According to ML-r2SCAN, ZrO2 with a V3C metal gate, with 7 O/nm² at the interface (remark: a learned potential made the glass; this method failed a lab check) has an EWF of 4.10 eV.
According to ML-r2SCAN, SiO2 with a Cu3Lu metal gate (remark: a learned potential made the glass; this method failed a lab check) has an EWF of 3.61 eV.
At the ML-r2SCAN level, crystalline OsW on amorphous ZrO2 with 7 O/nm² between them (remark: a learned potential made the glass; this method failed a lab check) shows an EWF of 4.86 eV.
According to ML-r2SCAN, Al2O3 with a SnPd metal gate, with 7 O/nm² at the interface (remark: a learned potential made the glass; this method failed a lab check) has an EWF of 5.61 eV.
According to ML-r2SCAN, SiO2 with a Zr3Mo metal gate (remark: a learned potential made the glass; this method failed a lab check) has an EWF of 3.61 eV.
According to ML-r2SCAN, PbOs on amorphous ZrO2 (remark: a learned potential made the glass; this method failed a lab check) has an EWF of 4.18 eV.
At the ML-r2SCAN level, Y3Al on amorphous SiO2 (remark: a learned potential made the glass; this method failed a lab check) shows an EWF of 3.25 eV.
At the ML-r2SCAN level, SiO2 with a W3Bi metal gate (remark: a learned potential made the glass; this method failed a lab check) shows an EWF of 4.10 eV.